Machine-learning estimates, not calculations

compound; symmetry; system; functional; result
cubic diamond (C); -; H_i-Na_i; ML-predicted HSE06 hybrid DFT; E_bind for (H_i-Na_i)^{2+} formed from H_i^{+} + Na_i^{+} (energy released on pairing) -0.66 eV
GaAs; F-43m; C migration by the interstitial mechanism, zinc-blende, charge -2; ML-predicted r2SCAN meta-GGA; migration barrier 1.04 eV
3C-SiC; F-43m; N on C's site next to Sb on C's site; ML-HSE06 hybrid DFT; E_bind for neutral pair from neutral constituents (energy released on pairing) -0.01 eV
o-HfO2; Pca21; P_O-Ti_Hf; estimated HSE06 hybrid DFT; E_bind for neutral pair from neutral constituents (energy released on pairing) 0.82 eV